Crystal  Space group  System  Functional  Defect formation energy E_form of a closely spaced antisite pair [eV]
aluminum phosphate (AlPO4)  P3221  Al_P–P_Al double antisite, charge: 0  ML-r²SCAN  2.71